Properties predicted by machine learning for real and hypothetical materials.

Nb3Pt in contact with F-terminated diamond(110)
functional: ML-r2SCAN
energy per unit interface area: -2.47 J m-2

SnMnInTe3 (Cm)
functional: ML-r²SCAN+rVV10
hole effective mass mp*: 0.59 m_e

ScNbO4 (Cmcm)
functional: ML-r2SCAN
static dielectric constant κ: 14.7

Sr6Mg23 (Fm-3m)
functional: ML-r2SCAN
E_form: -0.07 eV per atom

(Ta2O5)0.8(In2O3)0.2 glass
functional: ML-r²SCAN+rVV10
remark: a learned potential made the glass
formation energy: -2.86 eV per atom

GaScO3 (R-3c)
functional: ML-evGW0
predicted energy gap: 6.62 eV

ScGa2 in contact with Ge(111)
functional: ML-r2SCAN
energy per unit interface area: 0.41 J m-2

Bi6ZnO7(PO4)2 (C2), Bi-site Er
functional: ML-r²SCAN with HSE06 band edges
remark: further charges may be stable; 4f levels left out
(0/+) thermodynamic transition level above the valence band edge: 0.71 eV